Within ML-r²SCAN, the (112) TaAl2Ti surface (I4/mmm) is found to have an O adsorption energy (r2SCAN) of -2.42 eV.

CaMnTiTe6 (P312) was studied in ML-r²SCAN, where its shear modulus equals 12.4 GPa.

Within ML-r²SCAN+rVV10 with HSE06 band edges, tetragonal TaO2(110)/rock-salt LiF(100) (remark: this method failed a lab check) is found to have a Schottky barrier Φn of 4.82 eV.

Within ML-r²SCAN+rVV10 with HSE06 band edges, the tetragonal GeO2(100)/pyrochlore La2Zr2O7(110) heterojunction is found to have a valence band offset of GeO2 with respect to La2Zr2O7 of -1.31 eV.

Within ML-r²SCAN, a neutral nitrogen vacancy (V_N) in AlCrN2 (P63/mmc) (at the N-rich extreme) is found to have a defect formation energy of 3.40 eV.

Within ML-r²SCAN, tungsten-silicon-boron-phosphorus metallic glass (63 at.% W, 9 at.% Si, 15 at.% B and 13 at.% P) (remark: a learned potential made the glass) is found to have a mass density (ρ) of 14.74 g/cm3.

Within ML-r²SCAN+rVV10, amorphous Ge29Se43S14Te14 (remark: a learned potential made the glass) is found to have an energy of formation ΔEf of -0.16 eV atom⁻¹.

Within ML-r²SCAN+rVV10, SbAsTe2 (Pmmm) is found to have a ΔHf of 0.08 eV atom⁻¹.